Surrogate-model predictions

At the ML-estimated r2SCAN+rVV10 level, Ibam SiS2(010) on I41/a SrZnF4(001) shows a work of separation of 0.39 J/m2. At the ML-estimated r2SCAN+rVV10 level, trigonal La₂O₂Se (0001) covered by orthorhombic Bi₂S₃ (100) shows a work of separation of 0.54 J/m2. According to ML-estimated r2SCAN+rVV10, tetragonal WSi₂ (001) covered by cubic TaN (100) has a work of separation of 3.43 J/m2. At the ML-estimated r2SCAN+rVV10 level, hexagonal Li₃P (0001) covered by cubic YH₂ (110) (remark: this method failed a lab check: work of separation) shows a work of separation of 1.37 J/m2. According to ML-estimated r2SCAN+rVV10, Pm-3m ScAl3(111) on Pm-3m YPt3(100) has a work of separation of 4.53 J/m2. At the ML-estimated r2SCAN+rVV10 level, C2/m NbTe2(10-1) on I4/mmm TiGa3(112) shows a work of separation of 0.88 J/m2. According to ML-estimated r2SCAN+rVV10, tetragonal AgLaOS (001) covered by cubic NbO (100) (remark: this method failed a lab check: work of separation) has a work of separation of 2.22 J/m2. According to ML-estimated r2SCAN+rVV10, the Zr (0001)–TaC (110) (rock salt type) interface (remark: this method has passed no lab check, and failed one on pairs that react) has a work of separation of 5.36 J/m2. At the ML-estimated r2SCAN+rVV10 level, the Cu₃Au (111)–ZrO₂ (001) (baddeleyite structure) interface (remark: this method failed a lab check: a work of adhesion's change between two substrates) shows a work of separation of 0.9 J/m2. At the ML-estimated r2SCAN+rVV10 level, cubic NbC (100) covered by rutile-type RuO₂ (100) shows a work of separation of 1.64 J/m2. According to ML-estimated r2SCAN+rVV10, face-centered cubic Pt (110) covered by orthorhombic Ti₃B₄ (001) has a work of separation of 5.72 J/m2. According to ML-estimated r2SCAN+rVV10, the Zr (0001)–Ti₅Si₃ (101̄0) (Mn5Si3 type) interface (remark: this method has passed no lab check, and failed one on pairs that react) has a work of separation of 3.82 J/m2. At the ML-estimated r2SCAN+rVV10 level, cubic CoAl (100) covered by hexagonal Ru (0001) shows a work of separation of 5.28 J/m2. According to ML-estimated r2SCAN+rVV10, P4/mbm V3B2(100) on I4/mmm TaNi2(001) has a work of separation of 5.26 J/m2. According to ML-estimated r2SCAN+rVV10, A15 W (111) covered by tetragonal Pt₂Si (101) has a work of separation of 4.99 J/m2. At the ML-estimated r2SCAN+rVV10 level, Fm-3m PtSn2(110) on P63/mmc Zr(10-11) shows a work of separation of 2.79 J/m2.